Calculated results with some random noise added

| Compound | Symmetry | Case | Method | Remark | Result |
|---|---|---|---|---|---|
| gallium oxide | C2/m | Mg–vacancy pair moving on the Ga sublattice, β-phase, q = -4 | approximate r²SCAN | The guest and the vacancy have formal charges of one sign, so they may repel, and be kept together only by the definition | Em along [0 1 0] 1.76 eV |
| silica | P3₂21 | Ca hopping between interstitial positions, α-quartz, q = +2 | approximate r²SCAN | - | Em along [0 0 1] 0.25 eV |
| silicon | - | nearest-neighbor Siᵢ–S(Si) pair | approximate HSE06 | S_Si–Si_i(0) has rearranged away from the named sites | binding energy of the complex (Fermi energy at mid-gap, energy cost of separating the pair) 3.58 eV |
| diamond (carbon) | - | nearest-neighbor Be(C)–Be(C) pair | approximate HSE06 | - | binding energy of the complex (Be(C)⁻¹ + Be(C)⁰ ⇌ (Be(C)–Be(C))⁻¹, energy cost of separating the pair) 3.29 eV |